Rough figures, taken from calculations and perturbed at random.

In this work, the segregation energy (from the interior of Si0.5Ge0.5) for the Si0.5Ge0.5/Si(110) heterojunction with Cu incorporated interstitially at the interface (1.19 x 10^14 cm^-2) (remark: the alloy is an ordered stand-in) at the approximate HSE06 level is about -0.16 eV.
The approximate HSE06 value of the segregation energy (from the interior of Ge) for the GaAs/Ge(110) heterojunction with Tl replacing an interfacial Ge atom (1.46 x 10^14 cm^-2) is -0.2 eV.
For reference, the approximate r²SCAN segregation energy (from the interior of Ge) for Se substituting for Ge or Si at the Ge/Si(110) heterointerface (1.59 x 10^14 cm^-2) is 0.1 eV.
The segregation energy (from the interior of InP) that approximate r²SCAN assigns to manganese substituted for gallium or indium at the interface between In0.5Ga0.5As and the InP(001) substrate (1.43 x 10^14 cm^-2) is about -0.1 eV.
At the approximate r²SCAN level, the segregation energy (from the interior of InP) for magnesium substituted for gallium or indium at the interface between In0.5Ga0.5As and the InP(001) substrate (1.43 x 10^14 cm^-2) is -0.16 eV.
Approximate r²SCAN puts the segregation energy (from the interior of Si) for H as an interstitial at the interface of Ge on Si(111) (1.95×10¹⁴ per cm²) at 0.0 eV.
When interstitial H at the In0.5Ga0.5As/InP(001) interface (1.43 x 10^14 cm^-2) is treated with approximate HSE06, the segregation energy (from the interior of In0.5Ga0.5As) is about 0.07 eV.
Property: segregation energy (from the interior of In0.5Al0.5P); system: Be substituting for Al, Ga or In at the In0.5Al0.5P/In0.5Ga0.5P(001) interface (1.55 x 10^14 cm^-2); approximate r²SCAN value: -0.12 eV.
Within approximate HSE06, the segregation energy (from the interior of Si) for Be replacing Ge or Si at the interface between Si0.5Ge0.5 and the Si(111) substrate (1.95 x 10^14 cm^-2) (remark: the alloy is an ordered stand-in) comes to -0.6 eV.
According to approximate r²SCAN, the segregation energy (from the interior of GaAs) for the GaAs/Ge(110) heterojunction with Li incorporated interstitially at the interface (1.46 x 10^14 cm^-2) equals -0.09 eV.
Turning to the GaP/Si(001) heterojunction with Li incorporated interstitially at the interface (0.84 x 10^14 cm^-2), the approximate r²SCAN segregation energy (from the interior of Si) amounts to about 0.0 eV.
Next is Al replacing Ge or Si at the interface between Si0.75Ge0.25 and the Si(110) substrate (1.19 x 10^14 cm^-2) (remark: the alloy is an ordered stand-in), where approximate r²SCAN puts the segregation energy (from the interior of Si) at about -0.11 eV.
Approximate r²SCAN predicts the segregation energy (from the interior of GaSb) for P replacing Sb at the interface between InAs and the GaSb(001) substrate (1.33 x 10^14 cm^-2) to be -0.13 eV.
